Estimates from a network trained on simulations for possibly hypothetical materials (not first-principles results):

Calculations on ordered Na$_{0.2}$Li$_{0.8}$Cl (space group #12) with ML-r²SCAN yield a formation energy of -2.07 eV/atom.

Calculations on the (1 1 2) surface plane of Cu$_{2}$GeNi$_{2}$Zn$_{3}$ (space group #115) with ML-RPBE yield an adsorption energy of H by RPBE of -0.21 eV.

With ML-r²SCAN+U, we obtain for CuMg$_{4}$O$_{15}$S$_{5}$Sr$_{3}$U$_{4}$ (space group #2) (remark: without LO-TO splitting) a highest zone-center phonon frequency of 777 cm-1.

With ML-r²SCAN, we obtain for non-crystalline Si$_{0.62}$Sc$_{0.38}$O$_{1.81}$ (remark: a learned potential made the glass) a formation energy of -3.17 eV/atom.

Calculations on barium manganese arsenide (BaMn$_{2}$As$_{2}$) (space group #139) with ML-HSE yield an electronic permittivity of 10.1.

Calculations on non-crystalline Se$_{0.55}$Si$_{0.36}$Te$_{0.09}$ with ML-r²SCAN+D3 (remark: a learned potential made the glass) yield a predicted gap without tail states of 2.15 eV.

With ML-r²SCAN+rVV10 with HSE06 band edges, we obtain for α-Ti$_{3}$AlC$_{2}$ (0001) deposited on cubic C (111), fit 4 (remark: this method failed a lab check) an electron barrier of 4.36 eV.

Calculations on the (110) surface of RhPtGe2 (space group Pmn21) with ML-RPBE yield an adsorption energy of C by RPBE of 3.46 eV.

With ML-r²SCAN+rVV10 with HSE06 band edges, we obtain for P-4m2 Si3Ge(110) [diamond structure (100)] on I4/mmm Ca2ZnN2(001) a valence offset (film less substrate) of 0.45 eV.

Calculations on the (10-10) surface of Li2IrY3 (space group P63/mmc) with ML-r²SCAN yield a surface energy of 0.74 J/m2.

With ML-r²SCAN with HSE06's shift, we obtain for non-crystalline silicon zirconium aluminum oxynitride (Si$_{0.72}$Zr$_{0.15}$Al$_{0.13}$O$_{0.495}$N$_{0.96}$) (remark: a learned potential made the glass; this method failed a lab check) a predicted Tauc gap of 3.66 eV.

Calculations on the AlGaAs (Al fraction 0.125)/ZnSe heterojunction, strained to GaAs (110) with ML-HSE06 with spin–orbit coupling (remark: this method failed a lab check) yield an electron barrier from the first layer into the second of -0.05 eV.